InAs/In0.625Ga0.375As0.5P0.5 on Al0.125Ga0.875Sb(001) by ML-HSE06 + spin-orbit coupling (remark: this method failed a lab check) -> valence band lineup (InAs measured from In0.625Ga0.375As0.5P0.5) -0.04 eV
MgGa2SiP4 (I-42m, tetragonal), (102) slab by ML-r²SCAN+rVV10 -> ionization potential 5.60 eV
Li4MnCr4CoTeS9 (Pmn21) by ML-r2SCAN meta-GGA -> r2SCAN electronic dielectric constant 8.4
film of cubic FeSi(100) on cubic BaSnO3(100) by ML-r²SCAN+rVV10 with HSE06 band edges -> valence band lineup (FeSi measured from BaSnO3) 2.10 eV